Compound  Symmetry  System  Theory  Remark  Result
Sc4Ni3Ga16  P4/mmm  -  ML-DFT (r2SCAN)  -  volume-normalized absorption cross section of a small nanosphere in water (700–1350 nm) 3.57 μm²/μm³
LaIn$_{7}$O$_{12}$  C2/c  missing oxygen atom (v$_{\mathrm{O}}$), in the growth that favours it most  ML-r2SCAN with HSE06 band edges  further charges may be stable  defect formation energy at the valence band maximum (q = +2) -4.26 eV
MgNi$_{2}$Ge  Fm$\bar{3}$m  -  ML-DFT (r2SCAN)  -  interband part of Im ε(ω) at a photon energy of 5 eV 8.9
HfGa$_{3}$ contact on 6H-SiC(000$\bar{1}$)  -  -  ML-r2SCAN with HSE06 band edges  this method failed a lab check  hole injection barrier 1.23 eV